A machine-learned model estimated all of the following values to approximate the stated functional; they are not calculations or measurements. Some random noise has been added.

Checked the ML-estimated HSE06 binding energy (drop in energy from two distant neutral defects to one neutral pair) for the first-neighbour pair formed by the S interstitial and the Sc_Sn substitutional defect in SnO2 and got about 1.1 eV.
In the case of Na(110) bonded to tetragonal zirconia-type ZrO2(101) with C at a dose of 4.4e14 cm^-2 in between (remark: not checked against measurements), the work of adhesion (energy per area to part the interface into relaxed surfaces, leaving the impurity where the energy is lower) from ML-estimated r2SCAN is about 0.44 J/m2.
With ML-estimated r2SCAN, the dopant segregation energy for the Yb/Si(111) interface with the vanadium interstitial (remark: an idealized interface) is -1.16 eV.
Going by ML-estimated HSE06, the pair dissociation energy (energy needed to split the neutral pair into isolated neutral defects) for the centre in anatase TiO2 resulting from the capture of the Mn_i defect by a vacant Ti site should be about 7.1 eV.
With ML-estimated r2SCAN, the segregation energy (final minus initial energy as the dopant leaves the semiconductor interior for the best interface site) for an interstitial Ag atom at the interface of Ni3B on SiGe(110) (remark: an idealized interface) is -2.2 eV.
At the ML-estimated HSE06 level, the binding energy (separated minus paired, all defects neutral) for the first-neighbour pair formed by an interstitial N atom and interstitial H in zinc-blende AlAs is 3.4 eV.
For bulk 2H-WS2 with the Si-on-W substitution sitting right next to a single Fe interstitial (remark: all defects neutral), ML-estimated HSE06 gives the defect-pair binding energy as 2.36 eV.
Turning to interstitial C and a single Mn atom replacing Si on neighbouring sites in SiGe, ordered as zinc blende (the real alloy is random), the ML-estimated HSE06 neutral binding energy (referenced to the two isolated neutral defects, positive if pairing is favoured) amounts to about 2.1 eV.
In the case of P on the Ge sublattice at the interface that Ge(110) forms with Li (bcc) (remark: an idealized interface), the minimum segregation energy (interface minus semiconductor interior, at the most favourable site) from ML-estimated r2SCAN is -1.25 eV.
With exchange and correlation described by ML-estimated r2SCAN, the interface segregation energy (lowest-energy interface site minus semiconductor bulk site) for the FeCo2Si (Heusler type)/Si(110) heterointerface hosting a single Mo interstitial (remark: an idealized interface) is -2.5 eV.
We consider the nearest-neighbour pair of one Ta atom in an interstitial position and Ni on the Al sublattice in wurtzite AlN, for which the ML-estimated HSE06 defect-pair binding energy (all species neutral, positive for attraction) is about 5.4 eV.
The ML-estimated r2SCAN prediction for the minimum segregation energy (interface minus semiconductor interior, at the most favourable site) of the Ir (fcc)/Si(111) interface with Mn at an interstitial site (remark: an idealized interface) is -1.6 eV.
The ML-estimated r2SCAN+rVV10 data give the interfacial work of separation for the interface between TiN(001) and TaN-ended Ta2N(-12-11) (ε-Fe2N structure) containing N at an areal density of 8.8 nm^-2 (remark: this method has passed no lab check, and failed one on pairs that react) as 0.58 J/m².
The entry for the Cr_i defect with the W_C substitutional defect as its nearest neighbour in diamond (remark: all defects neutral) records the ML-estimated HSE06 pair binding energy as 4.6 eV.
